Machine-learning estimates, not calculations

tetragonal AlInAs2(100) [zincblende (110)]/cubic GeTe(110)
functional: ML-estimated r2SCAN+rVV10
work of separation (WoS): 0.87 J m-2

hexagonal LaBr3(11-20)/hexagonal BeO(10-10)
functional: ML-estimated r2SCAN+rVV10
work of separation (WoS): 0.24 J m-2

tetragonal CuAl2(101)/orthorhombic LaRh(010)
functional: ML-estimated r2SCAN+rVV10
work of separation (WoS): 2.27 J m-2

monoclinic Pd7Se2(001)/orthorhombic IrGe(011)
functional: ML-estimated r2SCAN+rVV10
work of separation (WoS): 2.53 J m-2

cubic GaSb(110)/tetragonal CdZnTe2(001) [zincblende (100)]
functional: ML-estimated r2SCAN+rVV10
work of separation (WoS): 0.3 J m-2

ε-Cu15Si4(110)/rhombohedral NaTlO2(10-14)
functional: ML-estimated r2SCAN+rVV10
remark: this method failed a lab check: work of separation
work of separation (WoS): 1.4 J m-2

β-Mn-type Mo3Al2C(100)/hexagonal YB2(10-11)
functional: ML-estimated r2SCAN+rVV10
work of separation (WoS): 4.14 J m-2

layered boron nitride-type BN(0001)/Li(110) interface
functional: ML-estimated r2SCAN+rVV10
remark: this method failed its lab check
interfacial cleavage energy: 0.2 J m-2

trigonal HfTe2(0001)/fcc Au(110)
functional: ML-estimated r2SCAN+rVV10
work of separation (WoS): 0.88 J m-2

hexagonal Zr5Si3(10-10)/cubic Sc2O3(110)
functional: ML-estimated r2SCAN+rVV10
remark: this method failed a lab check: work of separation
work of separation (WoS): 1.93 J m-2

Sr(111) on LiNbO3(11−20) (lithium niobate structure)
functional: ML-estimated r2SCAN+rVV10
remark: this method failed a lab check: a work of adhesion's change between two substrates
interfacial cleavage energy: 1.51 J m-2

hexagonal Nb2AlC(0001)/cubic ZrRh3(111)
functional: ML-estimated r2SCAN+rVV10
work of separation (WoS): 5.1 J m-2

rhombohedral SbI3(0001)/hexagonal Li3As(10-10)
functional: ML-estimated r2SCAN+rVV10
work of separation (WoS): 0.41 J m-2

MAX-phase Ti2AlN(10-10)/hexagonal Mo2GaC(10-12)
functional: ML-estimated r2SCAN+rVV10
work of separation (WoS): 3.6 J m-2

bcc Mo(110)/rhombohedral KLaTe2(10-14)
functional: ML-estimated r2SCAN+rVV10
remark: this method failed a lab check: work of separation
work of separation (WoS): 1.37 J m-2

orthorhombic Pd3S(001)/hexagonal Be(10-10)
functional: ML-estimated r2SCAN+rVV10
work of separation (WoS): 3.27 J m-2